Rough figures, taken from calculations and perturbed at random

polar orthorhombic HfO2, Zr_Hf substitution beside Al on the Hf site / approximate HSE06 / energy gain upon Al_Hf(0) + Zr_Hf(0) → Al_Hf–Zr_Hf(0): -0.33 eV
HfZrO4 (Pc), C_O-Sc_Hf complex, an ordered alloy / approximate HSE06 / binding energy (attraction positive) for C_O(+3) + Sc_Hf(-1) → C_O–Sc_Hf(+2): 1.23 eV